However they are worded, all statements below give machine-learned estimates of the named method's results, not calculations or measurements. Some random noise has been added.

For the interface between lead (111) and B-terminated aluminium diboride-type tantalum diboride (0001) containing 5.4e14 atoms/cm² of nitrogen (remark: this method has passed no lab check, and failed one on pairs that react), the relaxed work of separation (impurity left on the energetically preferred surface) at the ML-predicted r²SCAN+rVV10 level of theory is about 1.29 J/m².
The ML-predicted DFT-HSE06 functional places the binding energy (positive if they attract) (between neutral defects) for N on the O site next to vanadium on the Be site in bromellite (beryllia) at 7.3 eV.
Entry for a Cu interstitial defect complexed with a Br-for-Si substitution (Cu_i–Br_Si) in zinc-blende SiGe (ordered alloy): ML-predicted DFT-HSE06 pairing energy (neutral pair from neutral constituents, > 0 is attractive) = about 1.77 eV.
The ML-predicted r²SCAN+rVV10 number for the relaxed work of separation (cost per unit area of detaching the film, with the impurity on the more favourable face) of an overlayer of indium (101) on alumina (100) (β-gallia type) with 2.3 atoms/nm² of chlorine at the buried interface (remark: this method failed a lab check: a work of adhesion's change between two substrates) is about 0.23 J/m².
Density functional theory with ML-predicted DFT-HSE06 puts the association energy (energy released on pairing, with all species neutral) for an adsorbed scandium atom next to an extra cobalt atom on the monolayer in ML molybdenum disulfide at 2.7 eV.
What does ML-predicted DFT-r2SCAN give for the relaxed separation work (lower of the values for leaving the impurity on the film or on the substrate) of copper (111) deposited over 0.44 ML of carbon on cuprite-type cuprous oxide (111) (remark: not checked against measurements)? 0.90 J/m².
For a layer of tantalum (110) on a substrate of rock salt-type zirconium nitride (001) with 6.7 atoms/nm² of nitrogen sandwiched between them (remark: not checked against measurements), we find the ML-predicted DFT-r2SCAN interfacial work of separation (both surfaces relaxed, impurity retained by the one that binds it more strongly) to be 1.5 J/m².
The ML-predicted DFT-HSE06 data give the neutral-interstitial binding energy for Ge containing interstitial manganese attached to the vacancy-centred PV cluster as 3.95 eV.
ML-predicted DFT-r2SCAN | a single palladium interstitial in the interfacial region of Y3Si5 (AlB2 type with ordered vacancies)/germanium (111) (remark: an idealized interface) | dopant segregation energy (positive if the dopant prefers the semiconductor interior to every interface site) | -3.25 eV
In the case of a complex of a substitutional platinum atom and boron in an interstitial position in α-germanium, the pair binding energy (positive = bound) for neutral defects from ML-predicted DFT-HSE06 is 1.9 eV.
The ML-predicted DFT-HSE06 functional places the binding energy of the complex (> 0 is attractive) for neutral defects for a defect pair of the manganese interstitial and bromine at the germanium position in zinc-blende Si0.5Ge0.5 (chemically ordered alloy) at 2.1 eV.
In ML-predicted DFT-HSE06, the binding energy (positive if they attract) (between neutral defects) associated with interstitial Zn complexed with As substituting for O in cubic indium(III) oxide is 1.84 eV.
Density functional theory with ML-predicted DFT-r2SCAN puts the separation energy per unit area (after relaxation, impurity kept on the side that minimizes the energy) for vanadium (110) in contact with orthorhombic perovskite-type lanthanum indate (100) across an interface containing carbon at a coverage of 0.56 ML (remark: not checked against measurements) at 1.07 J/m².
Modelling a nearest-neighbor Al_Ge–Ta_i pair in diamond-cubic Ge with ML-predicted DFT-HSE06, one finds that the E_b for neutral pair from neutral constituents (positive if bound) is 1.68 eV.
ML-predicted DFT-r2SCAN | a substitutional tellurium atom at the junction of Mo3Ge and silicon (100) (remark: an idealized interface) | segregation energy (best interface site versus semiconductor bulk, negative values favour pile-up) | -2.5 eV
